# Surrogate-model predictions for real and hypothetical materials (not first-principles results)

With ML-r2SCAN+rVV10, we obtain for Cd2SnSiP4 in I-4 a direction-averaged phonon thermal conductivity of the isotopically pure crystal at 300 K from the Boltzmann transport equation with r2SCAN of 12.7 W/m-K.
Calculations on the crystalline Nb3Ca/amorphous alumina interface, with 4.5 O/nm² at the interface with ML-r2SCAN (remark: a learned potential made the glass; this method failed a lab check) yield an effective metal work function of 3.34 eV.